Machine-learning estimates for materials that may not exist (not simulated directly).

Within ML-r2SCAN+rVV10 with HSE06 band edges, Fe(110) on NaTaO3(001) (orthorhombic perovskite structure) is found to have a Schottky barrier to the conduction band of 0.2 eV.
a Pb(001)/scheelite-structured PbWO$_{4}$(101) stack was studied in ML-r2SCAN+rVV10 with HSE06 band edges, where its Schottky barrier to the conduction band equals 1.8 eV.
a Pt(001)/TiO$_{2}$(101) (anatase type) stack was studied in ML-r2SCAN+rVV10 with HSE06 band edges, where its Schottky barrier to the conduction band equals 0.5 eV.
Within ML-r2SCAN+rVV10 with HSE06 band edges, Sn(100) on HfGeO4(001) (scheelite structure) is found to have a Schottky barrier to the conduction band of 1.6 eV.
Within ML-r2SCAN+rVV10 with HSE06 band edges, an Al(111)/lithium niobate-structured LiNbO$_{3}$(11$\bar{2}$0) stack is found to have a Schottky barrier to the conduction band of 0.6 eV.
a Pd(111)/andalusite-structured Al$_{2}$SiO$_{5}$(001) stack was studied in ML-r2SCAN+rVV10 with HSE06 band edges, where its Schottky barrier to the conduction band equals 4.2 eV.
a Sn(100)/rutile-structured SnO$_{2}$(101) stack was studied in ML-r2SCAN+rVV10 with HSE06 band edges, where its Schottky barrier to the conduction band equals -0.2 eV.
Within ML-r2SCAN+rVV10 with HSE06 band edges, an Au(001)/bismite-structured Bi$_{2}$O$_{3}$($\bar{1}$01) stack is found to have a Schottky barrier to the conduction band of 1.9 eV.
a Pb(111)/wurtzite-structured ZnO(11$\bar{2}$0) stack was studied in ML-r2SCAN+rVV10 with HSE06 band edges, where its Schottky barrier to the conduction band equals -0.1 eV.
Within ML-r2SCAN+rVV10 with HSE06 band edges, an Al$_{3}$Sc(111)/HfO$_{2}$(001) (tetragonal zirconia type) stack is found to have a Schottky barrier to the conduction band of 1.5 eV.
Within ML-r2SCAN+rVV10 with HSE06 band edges, a Pd(001)/orthorhombic perovskite-structured LaInO$_{3}$(100) stack is found to have a Schottky barrier to the conduction band of 2.0 eV.
Within ML-r2SCAN+rVV10 with HSE06 band edges, Ti(0001) on Na2O(111) (antifluorite structure) is found to have a Schottky barrier to the conduction band of 2.1 eV.
a Zn(0001)/scheelite-structured LiYF$_{4}$(101) stack was studied in ML-r2SCAN+rVV10 with HSE06 band edges, where its Schottky barrier to the conduction band equals 3.9 eV.
a Cd(0001)/spinel-structured MgAl$_{2}$O$_{4}$(001) stack was studied in ML-r2SCAN+rVV10 with HSE06 band edges, where its Schottky barrier to the conduction band equals 3.0 eV.
Be(0001) on CaWO4(112) (scheelite structure) was studied in ML-r2SCAN+rVV10 with HSE06 band edges, where its Schottky barrier to the conduction band equals 1.4 eV.
CuAu(101) on YTaO4(010) (M′-fergusonite structure) was studied in ML-r2SCAN+rVV10 with HSE06 band edges, where its Schottky barrier to the conduction band equals 1.5 eV.
Within ML-r2SCAN+rVV10 with HSE06 band edges, a Cd(0001)/olivine-structured BeAl$_{2}$O$_{4}$(100) stack is found to have a Schottky barrier to the conduction band of 4.6 eV.
Within ML-r2SCAN+rVV10 with HSE06 band edges, a Cd(0001)/monoclinic tungsten trioxide-structured WO$_{3}$($\bar{1}$01) stack is found to have a Schottky barrier to the conduction band of 0.1 eV.
Within ML-r2SCAN+rVV10 with HSE06 band edges, a V(110)/B-type pentoxide-structured Ta$_{2}$O$_{5}$(111) stack is found to have a Schottky barrier to the conduction band of 0.6 eV.
Within ML-r2SCAN+rVV10 with HSE06 band edges, a Sn(100)/rock salt-structured KBr(110) stack is found to have a Schottky barrier to the conduction band of 2.5 eV.
Within ML-r2SCAN+rVV10 with HSE06 band edges, an Ag(001)/M′-fergusonite-structured YTaO$_{4}$($\bar{1}$11) stack is found to have a Schottky barrier to the conduction band of 1.6 eV.
a Sb(0001)/rock salt-structured LiF(110) stack was studied in ML-r2SCAN+rVV10 with HSE06 band edges, where its Schottky barrier to the conduction band equals 6.4 eV.
Within ML-r2SCAN+rVV10 with HSE06 band edges, a Sr(001)/scheelite-structured LiYF$_{4}$(101) stack is found to have a Schottky barrier to the conduction band of 1.8 eV.
a Ta(110)/X1 oxyorthosilicate-structured La$_{2}$SiO$_{5}$($\bar{1}$01) stack was studied in ML-r2SCAN+rVV10 with HSE06 band edges, where its Schottky barrier to the conduction band equals 2.0 eV.